Surrogate-model predictions

hexagonal La2O3, Li on La's site next to S on O's site
functional: estimated HSE06
remark: shallow levels aren't counted
0/-2 level, VBM-referenced: 2.51 eV

In0.5Ga0.5As, with In and Ga in alternate (001) planes (the real alloy is mostly random), Si on As's site next to Zn on Ga's site
functional: surrogate HSE06
remark: shallow levels aren't counted
-1/-2 charge-state transition energy above the VBM: 0.46 eV

α-Al2O3, C on Al's site next to interstitial Cu
functional: ML-predicted HSE06
remark: shallow levels aren't counted
position of the +4/+3 level above the VBM: 0.51 eV

4H-SiC (P63mc), B_Si-Cr_i pair
functional: ML-estimated HSE06
remark: shallow levels aren't counted
0/-1 level, VBM-referenced: 3.06 eV